Surrogate-model predictions

* HoRh(110) deposited on GaAs(100): ML-r2SCAN+rVV10 (remark: this method failed a lab check: work of separation) work of separation 2.3 J/m²
* rhombohedral CuAlO2(11-20) deposited on RbLuO2(0001): ML-r2SCAN+rVV10 work of separation 0.4 J/m²
* Fm-3m SnTe(110) on F-43m TbNiSb(110): ML-r2SCAN+rVV10 work of separation 1.5 J/m²
* InTe(100) deposited on Ge(100): ML-r2SCAN+rVV10 (remark: this method failed a lab check: work of separation) work of separation 1 J/m²